Surrogate-model predictions

[ML-estimated hybrid DFT (HSE06)] wurtzite GaN in P63mc, Li on Ga's site next to interstitial Ni (remark: shallow levels aren't counted): E_CBM - E(1+/0) = 2.72 eV
[ML-estimated hybrid DFT (HSE06)] o-HfO2 in Pca2_1, V_O-Ni_i (remark: shallow levels aren't counted): E_CBM - E(2+/0) = 2.24 eV